Neural-network predictions for materials that may not exist (not first-principles results)

crystal & symmetry & functional & estimated band gap [eV] \\
\hline
trigonal Ir$_{2}$MgSn$_{2}$ & P$\bar{3}$m1 & ML-r2SCAN meta-GGA & 0.00 \\